Surrogate-model predictions

| crystal | method | remark | work of separation W_sep [J m-2] |
|---|---|---|---|
| film of cubic Cr3Si (111) on orthorhombic AlInN2 (010) [wurtzite (10-10)] | ML-r²SCAN+rVV10 | this method failed a lab check: work of separation | 3.8 |
| film of cubic SrF2 (110) on cubic Ag2O (110) | ML-r²SCAN+rVV10 | - | 0.81 |
| film of cubic Ir (100) on SiO2 (001) [P4_12_12] | ML-r²SCAN+rVV10 | this method failed a lab check: work of separation | 2.01 |
| VB (111) covered by Ir (111) | ML-r²SCAN+rVV10 | this method has passed no lab check, and failed one on pairs that react | 5.08 |
| R-3m KHoS2(0001) on Cmcm Ta3N5(001) | ML-r²SCAN+rVV10 | - | 0.57 |
| film of orthorhombic Pb2OClF (010) on cubic BaS (100) | ML-r²SCAN+rVV10 | - | 0.24 |
| film of cubic V3Si (100) on cubic Ge (111) | ML-r²SCAN+rVV10 | this method failed a lab check: work of separation | 2.94 |
| Pmmn Cu3Al(100) on P-3m1 CaI2(0001) | ML-r²SCAN+rVV10 | this method failed a lab check: work of separation | 0.24 |
| film of tetragonal ZnCN2 (110) on cubic ScF3 (110) | ML-r²SCAN+rVV10 | - | 0.49 |
| film of hexagonal Hf2S (0001) on cubic Co2MnSi (211) | ML-r²SCAN+rVV10 | - | 4.23 |
| film of trigonal TiS2 (0001) on rhombohedral Ga2O3 (10-11) | ML-r²SCAN+rVV10 | - | 0.33 |
| film of hexagonal BaAg5 (10-10) on hexagonal WC (10-11) | ML-r²SCAN+rVV10 | - | 2.19 |
| film of tetragonal ZrS (001) on tetragonal Sr2TiO4 (001) | ML-r²SCAN+rVV10 | this method failed a lab check: work of separation | 0.49 |
| film of orthorhombic Pt2Ge3 (100) on orthorhombic Rh2S3 (010) | ML-r²SCAN+rVV10 | this method failed a lab check: work of separation | 2.24 |
| P-3m1 Nd2O3(01-11) on Fm-3m HgF2(111) | ML-r²SCAN+rVV10 | - | 2.12 |
| film of rhombohedral RbLaSe2 (10-14) on trigonal AlPO4 (0001) | ML-r²SCAN+rVV10 | - | 1.23 |
| P-6m2 WN(0001) on C2221 Y3TaO7(110) | ML-r²SCAN+rVV10 | this method failed a lab check: work of separation | 2.55 |
| film of cubic BaZrO3 (100) on rhombohedral ZrCl2 (0001) | ML-r²SCAN+rVV10 | - | 0.31 |
| film of cubic SrMnO3 (100) on tetragonal HfO2 (100) | ML-r²SCAN+rVV10 | - | 2.17 |
| film of orthorhombic ZrGe (110) on hexagonal Zr5Ge3 (10-10) | ML-r²SCAN+rVV10 | - | 3.77 |
| I4/mcm Ir3Si(001) on P63/mcm Nb5N6(10-10) | ML-r²SCAN+rVV10 | - | 4.66 |
| P-3m1 PtTe2(0001) on Fm-3m BaTe(100) | ML-r²SCAN+rVV10 | this method failed a lab check: work of separation | 0.42 |
| film of tetragonal ZnIn2Se4 (100) on tetragonal ZnSnP2 (110) | ML-r²SCAN+rVV10 | - | 0.68 |
| film of tetragonal K2PdCl4 (001) on monoclinic BiVO4 (010) | ML-r²SCAN+rVV10 | - | 0.25 |